# Properties predicted by machine learning for real and hypothetical materials

| compound | space group | method | predicted energy gap [eV] |
|---|---|---|---|
| monoclinic Pd₃Gd₂V₆O₁₈ | #12 | ML-r2SCAN | 0.15 |
| cubic GaPt₂Mg₃ | #227 | ML-r2SCAN | 0.00 |
| trigonal Au₃V₂Ti₂Se₃N₂ | #152 | ML-r2SCAN | 0.00 |
| YTi12Al3 | P4/mmm | ML-r2SCAN | 0.00 |